Th3AuSSe [Imm2, orthorhombic]; ML-r2SCAN+rVV10; N(E_F): 0.70 per eV per atom